Estimated by a model fitted to DFT

Crystal & Space group & System & Method & Remark & Result \\
\hline
4H-SiC & P63mc & Te on C's site next to interstitial H & surrogate HSE06 & - & binding energy when E_F lies at mid-gap 1.26 eV \\
α-quartz SiO2 & - & Lu on Si's site next to interstitial Na & surrogate HSE06 & - & binding energy (positive if they attract) (Lu_Si(0) + Na_i(+1) → Lu_Si–Na_i(+1)) 0.63 eV \\
rutile SnO2 & - & substitutional Be on the Sn site and Na at an interstitial site on neighbouring sites & ML-HSE06 & shallow levels aren't counted & transition level for +1/0 relative to the VBM 0.65 eV \\
MoS2 & P63/mmc & interstitially diffusing H, q = +1, bulk 2H & ML-predicted HSE06 & - & rate-limiting migration barrier 0.58 eV \\
CdTe & - & N_i, q = 0, zinc-blende & ML-predicted r2SCAN & - & migration barrier 0.82 eV \\
hexagonal La2O3 & P-3m1 & Si-on-La substitution in the first coordination shell of the Cl_O substitutional defect & ML-estimated HSE06 & shallow levels aren't counted & +4/+2 thermodynamic level below the CBM 4.81 eV \\
monoclinic HfO2 & - & 1NN complex of the Re-on-Hf substitution with the H_i defect & surrogate HSE06 & shallow levels aren't counted & ε(+3/+2) referenced to the valence band edge 2.35 eV \\
α-Al2O3 & - & nearest-neighbor pair of P on the Al site and Cd on the Al site & ML-predicted HSE06 & shallow levels aren't counted & (+2/+1) level measured from the valence band maximum 0.21 eV \\
rock-salt MgO & - & substitutional Be on the Mg site as a nearest neighbour of a single C atom replacing O & ML-estimated HSE06 & shallow levels aren't counted & transition level above valence band (+4/+2) 1.89 eV \\
monoclinic ZrO2 & - & complex of a N atom occupying an O site and P in place of one Zr atom & ML-predicted HSE06 & shallow levels aren't counted & (+4/+3) level measured from the valence band maximum 1.86 eV \\
tungstenite (WS2) & P63/mmc & nearest-neighbour configuration of a single Ni interstitial and the Sc-on-W substitution & ML-HSE06 & - & binding energy (positive if they attract) (Sc_W(-2) + Ni_i(+1) → Sc_W–Ni_i(-1)) 1.32 eV \\
bixbyite Sc2O3 & - & interstitial Be and the Sr_Sc substitutional defect on neighbouring sites & estimated HSE06 & - & defect-pair binding energy for Sr_Sc(-1) + Be_i(+2) → Sr_Sc–Be_i(+1) 0.71 eV \\